Task: estimate the ML-r2SCAN meta-GGA result for Ga4Ir5Mn (P4/mmm).
Answer: total DOS at the Fermi energy 0.194 per eV per atom

Task: estimate the ML-r2SCAN+rVV10 result for ThBaTe (P4/nmm).
Answer: total DOS at the Fermi energy 0.573 per eV per atom

Task: estimate the ML-r2SCAN meta-GGA result for InMg2Sn (Amm2).
Answer: total DOS at the Fermi energy 0.283 per eV per atom

Task: estimate the ML-r2SCAN meta-GGA result for In4Ta2Ga3As4 (P-6m2).
Answer: total DOS at the Fermi energy 0.347 per eV per atom

Q: What does ML-r2SCAN+rVV10 give for InPr2Te (Cmcm)?
A: The total DOS at the Fermi energy is 0.540 per eV per atom.

Q: What does ML-r2SCAN meta-GGA give for Ag3SiY2 (Pmm2)?
A: The total DOS at the Fermi energy is 0.521 per eV per atom.

Q: What does ML-r2SCAN meta-GGA give for Ni4Pt3Ge (R-3m)?
A: The total DOS at the Fermi energy is 0.89 per eV per atom.

Q: What does ML-r2SCAN meta-GGA give for Ca3Pd3Zn (C2/m)?
A: The total DOS at the Fermi energy is 0.358 per eV per atom.

Q: What does ML-r2SCAN+rVV10 give for Y2IrSe5 (P21/m)?
A: The total DOS at the Fermi energy is 0.232 per eV per atom.

Q: What does ML-r2SCAN meta-GGA give for NbNi4 (Imma)?
A: The total DOS at the Fermi energy is 0.435 per eV per atom.

Task: estimate the ML-r2SCAN+rVV10 result for Cu3MgSe4 (I-42m).
Answer: total DOS at the Fermi energy 0.73 per eV per atom

Task: estimate the ML-r2SCAN meta-GGA result for Au13In2 (P-1).
Answer: total DOS at the Fermi energy 0.285 per eV per atom

Task: estimate the ML-r2SCAN meta-GGA result for AlW8 (I4/mmm).
Answer: total DOS at the Fermi energy 0.426 per eV per atom

Q: What does ML-r2SCAN meta-GGA give for RhV2Te6 (I213)?
A: The total DOS at the Fermi energy is 0.379 per eV per atom.

Task: estimate the ML-r2SCAN meta-GGA result for CuPd8W2Yb (P2/c).
Answer: total DOS at the Fermi energy 0.75 per eV per atom

Q: What does ML-r2SCAN meta-GGA give for AsBi4P2 (Cmcm)?
A: The total DOS at the Fermi energy is 0.349 per eV per atom.